Predictions of a model fitted to DFT (not first-principles results):

the cubic CsBr (110)/cubic BaO (100) interface was studied in ML-r2SCAN+rVV10 with HSE06 band edges, where its valence offset (film less substrate) equals -1.82 eV.
Within ML-r2SCAN+rVV10, the (010) facet of monoclinic C$_{6}$H$_{4}$Cl$_{3}$RbF$_{2}$O$_{3}$ [P2$_{1}$/m] (from the bulk band edges) is found to have an ionization energy of 6.28 eV.
tetragonal Tb$_{3}$As$_{2}$ [P4/m] was studied in ML-DFT (r2SCAN), where its plasma frequency equals 2.14 eV.
Within ML-DFT (r2SCAN), the (10$\bar{1}$1) facet of hexagonal ordered Hf$_{0.5}$Ti$_{0.5}$In [P6$_{3}$/mmc] is found to have a work function of 4.18 eV.
Within ML-DFT (r2SCAN), MoCu on amorphous SiO2 (remark: a learned potential made the glass) is found to have a unrelaxed work of separation of 0.73 J/m².
Sc16Zn7SnRh8 [Fm-3m] was studied in ML-DFT (r2SCAN), where its phonon-limited resistivity at 300 K equals 62 μΩ cm.
Within ML-r2SCAN with HSE06's shift, melt-quenched amorphous Si$_{18.2}$Zr$_{12.8}$Al$_{2.7}$O$_{66.2}$ (remark: a learned potential made the glass; this method failed a lab check) is found to have an estimated Tauc gap of 5.71 eV.
Within ML-HSE06 with spin–orbit coupling, CdSe$_{0.625}$S$_{0.375}$/Hg$_{0.5}$Zn$_{0.5}$Se$_{0.6875}$Te$_{0.3125}$, coherently strained to (001)-oriented GaSb (remark: this method failed a lab check) is found to have a hole barrier from the first layer into the second of -0.68 eV.
amorphous C28H22Si50 at 2.100 g/cm³ was studied in ML-DFT (r2SCAN) (remark: a learned potential made the glass), where its static dielectric constant equals 9.9.
Within ML-DFT (r2SCAN), antimony dissolved at low concentration in hexagonal ruthenium metal [P6$_{3}$/mmc] is found to have a heat of solution from its element of 1.01 eV.
Within ML-r2SCAN+rVV10, trigonal Cd$_{2}$MgGeTe$_{2}$Se$_{2}$ [P3m1] is found to have a shear modulus of 15.3 GPa.
Within ML-r2SCAN with HSE06 band edges, the 3C-SiC (001)–ZrPd$_{3}$ interface (remark: this method failed a lab check) is found to have an electron barrier of 0.69 eV.